Machine-learned estimates follow: all values approximate what the named method would give, and none is a calculation or measurement. Some random noise has been added.

The surrogate r2SCAN prediction for the impurity-modified work of separation of La(111) bonded to Hf-ended SrHfO3(010) (orthorhombic perovskite structure) with H at a coverage of 2.33 ML in between (remark: not checked against measurements) is 0.8 J/m².
[surrogate r2SCAN+rVV10] The work of separation (relaxed separated slabs minus the joined interface, per unit area, with the impurity on its preferred side) for In(101) in contact with C-ended ζ-Fe2N-type W2C(110) across an interface containing N at 1.22 monolayer coverage (remark: this method has passed no lab check, and failed one on pairs that react) is 1.29 J/m².
The short answer is that the surrogate r2SCAN+rVV10 work of separation (relaxed, with the impurity staying on whichever surface gives the lower energy) for In(101) in contact with rock salt-type NaF(001) across an interface containing a sheet density of 7.0e14 F atoms per cm² (remark: this method failed a lab check: a work of adhesion's change between two substrates) is 0.4 J/m².
Our surrogate r2SCAN estimate of the relaxed film-substrate work of separation for the Bi(0001)/Fe2P-type Pd2Si(10-11) boundary decorated with 1.12 ML of Zr (remark: not checked against measurements) is 1.8 J/m2.
System: Tl(0001) on Zr-ended 211 MAX-type Zr2SnC(0001) with H at a dose of 1.0e15 cm^-2 trapped beneath the film (remark: this method has passed no lab check, and failed one on pairs that react); functional: surrogate r2SCAN+rVV10; impurity-modified work of separation: 0.44 J/m2.
With exchange and correlation described by surrogate r2SCAN, the relaxed film-substrate work of separation for Ag(111) in contact with baddeleyite-type ZrO2(111) across an interface containing 1.0e15 F atoms per square centimetre (remark: not checked against measurements) is about 1.3 J/m2.
